Estimated by a model fitted to DFT

Crystal; Symmetry; System; Functional; Result
silicon; -; N_Si with a neighbouring V_Si with charge -2; ML-r2SCAN; activation energy for migration 2.59 eV
Al2O3; C2/m; Ta migration by the vacancy mechanism, θ-phase, on Al's site, paired with a vacancy of Al, charge -2; estimated HSE06; migration energy 2.73 eV
Y2O3; -; -4 state of Ni_Y–V_Y pair, bixbyite; ML-r2SCAN; hopping barrier for long-range diffusion 2.24 eV
SrTiO3; -; +3 state of the F_O–V_O complex, tetragonal; estimated r2SCAN; migration energy 0.63 eV
TaC; Fm-3m; vanadium migration by the vacancy mechanism, rock-salt, on C's site, paired with a vacancy of C; ML-predicted r2SCAN; migration barrier 3.86 eV
Sc2O3; Ia-3; Y_Sc with a neighbouring V_Sc in charge state -3, bixbyite; surrogate r2SCAN; diffusion barrier 2.82 eV
SiC; -; +1 state of the La_C-V_C pair, 4H; ML-HSE06; migration barrier 5.07 eV
HfO2; -; Ba_Hf bound to a nearest-neighbour Hf vacancy, q = -6, monoclinic; ML-r2SCAN; migration barrier 3.22 eV
Ir; Fm-3m; S(Ir) diffusing via V(Ir), fcc; surrogate r2SCAN; migration barrier 1.82 eV
Cu2O; Pn-3m; W_i [+4], cuprite; ML-HSE06; activation energy for migration 1.32 eV
TiO2; I41/amd; interstitial Fe carrying total charge 0, anatase; ML-predicted HSE06; migration barrier 0.86 eV
Si3N4; -; +2 state of interstitial O atoms, β-phase; estimated HSE06; migration barrier 1.53 eV
SnO2; -; Fe(Sn) diffusing via V(Sn) in the -3 charge state, rutile; estimated r2SCAN; diffusion barrier 2.78 eV
SiGe, ordered as zinc blende (the real alloy is random); -; 0 state of the interstitial P atom; surrogate HSE06; migration barrier 0.71 eV
wurtzite GaN; -; Ag_Ga + V_Ga complex in the -5 charge state; surrogate HSE06; energy barrier for diffusion (excluding formation) 2.12 eV
AlAs; F-43m; Zn on interstitial sites with charge 0, zinc-blende; estimated r2SCAN; migration enthalpy 0.85 eV